# Estimates from a network trained on simulations for real and hypothetical materials (not first-principles results)

Task: estimate the ML-HSE06 with spin–orbit coupling result for the junction between indium phosphide and InAsP (P fraction 0.3125) grown on In<sub>0.625</sub>Al<sub>0.375</sub>As(001) (remark: this method failed a lab check).
Answer: electron barrier from the first layer into the second -0.3 eV

Q: What does ML-DFT (r2SCAN) give for the Ga<sub>3</sub>Ti/a-Al<sub>2</sub>O<sub>3</sub> interface (remark: a learned potential made the glass; this method failed a lab check)?
A: The effective work function is 4.1 eV.

Task: estimate the ML-r2SCAN+rVV10 with HSE06 band edges result for a selenium-on-tungsten antisite (SeW) in W<sub>2</sub>MoSe<sub>6</sub> [P-6m2, #187] (Δμ at the growth limit of lowest defect ΔH<sub>f</sub>) (remark: further charges may be stable).
Answer: formation energy with Fermi level in mid gap 3.0 eV

Q: What does ML-r2SCAN+rVV10 give for non-crystalline (Ta<sub>2</sub>O<sub>5</sub>)<sub>0.333</sub>(BaO)<sub>0.413</sub>(TeO<sub>2</sub>)<sub>0.253</sub> (remark: a learned potential made the glass)?
A: The density is 6.5 g/cm³.